Formula, Symmetry, Theory, Solar-weighted absorptance of an optically thick sample [%]
Fe1 Mn1 V1 Zn1, "F-43m, #216", ML-DFT (r2SCAN), 44.2
Ca1 V4 Zr1, "F-43m, #216", ML-DFT (r2SCAN), 39.1
Mg1 Sc1 Tl1, "P6_3/mmc, #194", ML-DFT (r2SCAN), 43.6
Cu1 Sn2 Zn6, "P-62m, #189", ML-DFT (r2SCAN), 21.1
Ir1 Pd3 Sb4 Sr2, "P-4m2, #115", ML-r2SCAN+rVV10, 41.7
Co1 Rh5 V2, "Pbam, #55", ML-DFT (r2SCAN), 29.4
Ca9 Fe2 P4, "P4/mbm, #127", ML-DFT (r2SCAN), 66.1
O1 Ti8, "P-3m1, #164", ML-DFT (r2SCAN), 41.6
Ge4 P1 Ru1, "I4/mcm, #140", ML-DFT (r2SCAN), 46.3
Ag4 Au1 Ca4 Sb1, "P4/mmm, #123", ML-DFT (r2SCAN), 42.0
Au3 Cu9 Ru1 Si1 Zn1, "P3m1, #156", ML-DFT (r2SCAN), 30.6
Cr3 V13, "I4/mmm, #139", ML-DFT (r2SCAN), 37.2
Ca2Th4SiNi21Ge10, R-3m, ML-DFT (r2SCAN), 43.3
C1 Ta1 Y1, "Pmmn, #59", ML-DFT (r2SCAN), 48.3
Al10 Ba5 Co5 Mg2 Zn3, "P2/m, #10", ML-DFT (r2SCAN), 48.7
YMoTe, Pnma, ML-DFT (r2SCAN), 52.6
Cu3 La4 Ni7 Zn9, "C2, #5", ML-DFT (r2SCAN), 36.0
Ba1 Pd7 Pt2 Zn2, "Amm2, #38", ML-DFT (r2SCAN), 38.1
Li2 N1 Ni1, "P6/mmm, #191", ML-DFT (r2SCAN), 49.8
Ca3 Rh2 Si4 Zn2, "Immm, #71", ML-DFT (r2SCAN), 46.8
Sr1 Zr2, "P-3m1, #164", ML-DFT (r2SCAN), 41.8
Be2 Ni9 S3 Te1 Zr3, "P4mm, #99", ML-DFT (r2SCAN), 45.0
C1 Ga3, "Fm-3m, #225", ML-DFT (r2SCAN), 25.0
Ce3 Pd4 Si4, "Immm, #71", ML-DFT (r2SCAN), 44.9